Ca2PtRhC2 [I4/mmm] was studied in ML-r2SCAN+rVV10, where its shear modulus μ equals 48 GPa.

Within ML-r2SCAN+rVV10, a neutral vacant carbon site in cubic Ba8CS6 [No. 225] (at the C-rich extreme) is found to have a ΔEf of 0.1 eV.